Surrogate-model predictions

Q: What does estimated HSE06 give for substitutional Li on the B site adjacent to the Mg_B substitutional defect in bulk hexagonal BN (remark: shallow levels aren't counted)?
A: The (-2/-3) level measured from the valence band maximum is 4.5 eV.